Surrogate-model predictions for possibly hypothetical materials (not calculations):

LiNiF4 [C2/m]
functional: ML-PBEsol+U
remark: without LO-TO splitting
maximum zone-center phonon frequency (no LO-TO splitting): 644 cm-1

Hf2Au/6H-SiC(0001) metal-semiconductor junction
functional: ML-r2SCAN with HSE06 band edges
remark: this method failed a lab check
ΦBn: 1.0 eV

CsZr3BiP2C5 [#8]
functional: ML-r2SCAN meta-GGA
B0: 58 GPa

amorphous SiO2/HfO2 with an oxide layer of 75% Ag and 25% Sc
functional: ML-r2SCAN meta-GGA
remark: a learned potential made the glass; this method failed a lab check; the HfO2 is largely crystalline
threshold-voltage change (ΔVTH): -0.85 V